Machine-learning estimates, not calculations

{"compound": "LiTaO3", "space_group": "R3c", "system": "Au in interstitial configuration in the +2 charge state, rhombohedral", "method": "ML-r2SCAN", "migration barrier [eV]": 1.22}
{"compound": "garnet Y3Al5O12", "system": "S_i in charge state +2", "method": "surrogate HSE06", "kinetic barrier to long-range diffusion [eV]": 1.3}
{"compound": "diamond", "system": "interstitial Zn atoms, q = 0", "method": "ML-r2SCAN", "activation energy for migration [eV]": 2.17}
{"compound": "GaP", "system": "Co interstitial, q = +1, zinc-blende", "method": "ML-HSE06", "migration enthalpy [eV]": 0.75}
{"compound": "rhombohedral YOF", "system": "C(i), q = +2", "method": "ML-predicted r2SCAN", "energy barrier for diffusion (excluding formation) [eV]": 1.19}
{"compound": "BAs", "space_group": "F-43m", "system": "+2 state of Cd_int, zinc-blende", "method": "ML-estimated HSE06", "migration energy [eV]": 1.41}
{"compound": "SiGe, ordered as zinc blende (the real alloy is random)", "system": "Co interstitial in charge state +3", "method": "ML-estimated r2SCAN", "kinetic barrier to long-range diffusion [eV]": 1.01}
{"compound": "AlAs", "space_group": "F-43m", "system": "P hopping via vacancies, zinc-blende, on As's site, paired with a vacancy of As, charge +1", "method": "ML-estimated r2SCAN", "migration enthalpy [eV]": 2.51}
{"compound": "MgO", "system": "Nb_i in charge state +2, rock-salt", "method": "surrogate r2SCAN", "kinetic barrier to long-range diffusion [eV]": 1.33}
{"compound": "Cu2O", "space_group": "Pn-3m", "system": "migration of interstitial Cr, cuprite, charge +3", "method": "ML-r2SCAN", "diffusion barrier [eV]": 0.82}
{"compound": "zinc-blende CdTe", "system": "interstitial Ru atoms in charge state +1", "method": "surrogate HSE06", "activation energy for migration [eV]": 0.64}
{"compound": "TiN", "system": "Al on N moving with a neighbouring V_N, rock-salt", "method": "estimated r2SCAN", "migration barrier [eV]": 4.01}
{"compound": "ZrO2", "space_group": "P21/c", "system": "vacancy-mediated calcium diffusion, monoclinic, on Zr's site, paired with a vacancy of Zr, charge -6", "method": "ML-predicted r2SCAN", "diffusion barrier [eV]": 2.57}
{"compound": "ZnS", "space_group": "F-43m", "system": "interstitial aluminum diffusion, zinc-blende, charge +3", "method": "estimated r2SCAN", "diffusion barrier [eV]": 1.57}
{"compound": "GaAs", "system": "interstitial Sn atoms carrying total charge +1, zinc-blende", "method": "ML-estimated r2SCAN", "migration barrier [eV]": 1.07}
{"compound": "CaF2", "space_group": "Fm-3m", "system": "interstitial gallium diffusion, fluorite-type, charge +3", "method": "ML-estimated r2SCAN", "hopping barrier for long-range diffusion [eV]": 1.92}